Neural-network predictions for known or invented materials (not simulated directly)

With ML-r2SCAN+U and HSE06, we obtain for monoclinic TiAs2O7 in P21 a size of hydrostatic d of 3.0 pC/N.